Neural-network predictions for possibly hypothetical materials (not calculations).

Formula; Space group; Functional; Vibrational free energy at 100 K [meV per atom]
Mn5Ge3O; P6_3/mcm, hexagonal; ML-r2SCAN meta-GGA; 34.6
AgScS2; I-42d, tetragonal; ML-r2SCAN meta-GGA; 27.9
Ca8SiN4; F-43m; ML-r2SCAN meta-GGA; 43.7
Y3CrBi2TeSe5; I4/mmm, tetragonal; ML-r2SCAN+rVV10; 16.0
Ir2Sn3; P-3m1, trigonal; ML-r2SCAN meta-GGA; 15.8
ZnBi2F8; P2_1/c, monoclinic; ML-r2SCAN meta-GGA; 37.3
LiLaCoWO6; P21; ML-r2SCAN+U; 62.3
Ag3SnTeSe2S; Cm, monoclinic; ML-r2SCAN meta-GGA; 12.0